YHfPt₂ intermetallic (#123)
functional: ML-r²SCAN
plasmonic quality −ε1/ε2 at 633 nm: 0.37

Zr₄InGeC₂ (#187)
functional: ML-r²SCAN
reflectance (633 nm): 50.9 %

P-3m1 MgCl₂(0001) on top of P6₃/mmc K₃As(0001)
functional: ML-r²SCAN+rVV10
interface dipole: 0.20 eV

calcium cobalt iridium selenide CaCoIrSe₂ (#119)
functional: ML-r²SCAN
colour CIELAB (L*): 71.1

radium lanthanum oxide RaLa₂O₄ (#62)
functional: ML-r²SCAN shifted to the HSE06 gap
onset of direct absorption at 10 per μm: 5.66 eV

BaLaFe₄ intermetallic (#116)
functional: ML-r²SCAN
largest spin moment within a sphere: 2.75 μB

Sr3Pt (I4/mmm)
functional: ML-r²SCAN
vibrational free energy (298 K): -77 meV/atom

Ti4NiIr3 (I4/mmm)
functional: ML-r²SCAN
elastic constant (C11): 298 GPa

yttrium silver phosphide YAgP (#194)
functional: ML-r²SCAN
resistivity times mean free path along best axis: 20.9 ×10⁻¹⁶ Ω m²

niobium rhodium oxide NbRhO₄ (#13)
functional: ML-r²SCAN+U
volume: 11.0 Å³/atom

Zr₄Co₂Si₆Sn₈Rh₉ (#155)
functional: ML-r²SCAN
estimated band gap with spin-orbit coupling: 0.00 eV

Cs₄Sc₃AlNiTe₇Se₂ (#2)
functional: ML-r²SCAN
vibrational free energy (200 K): -18.6 meV/atom

magnesium zinc cobalt oxide MgZn₄Co₆O₁₆ (#8)
functional: ML-r²SCAN+U
distance to the next conduction band of its spin: 0.05 eV

Zn₄GaCo₅Cu₄Ni₂ (#65)
functional: ML-r²SCAN
sunlight absorbed by an opaque piece: 33.9 %

P4₂/mnm SnO₂(100)/Fddd Sc₂S₃(001) heterojunction, fit 2
functional: ML-r²SCAN+rVV10 with HSE06 band edges
conduction offset (film less substrate): -1.48 eV

calcium cobalt aluminum oxide Ca₆CoAl₅O₂₄ (#119)
functional: ML-r²SCAN+U
largest atomic moment: 2.19 μB